Calculated results with some random noise added

Within approximate HSE06, the C_Si-v_Si complex in 4H-silicon carbide [P63mc] (remark: C_Si–v_Si can rearrange into a lower defect; v_Si can rearrange into a lower defect) is found to have a binding energy Eb for neutral pair from neutral constituents (positive means attraction) of 0.31 eV.
Within approximate HSE06, La on Hf's site next to interstitial H in HfO2 [Pca21] is found to have a binding energy Eb for neutral pair from neutral constituents (positive means attraction) of 4.96 eV.